ML-r²SCAN+U predicts that K4NiBiTeSeO12 in P-1 has a formation energy from the elements of -1.5 eV per atom.

ML-DFT (r2SCAN) gives NaGeB6 in P2_12_12 a formation energy from the elements of -0.1 eV per atom.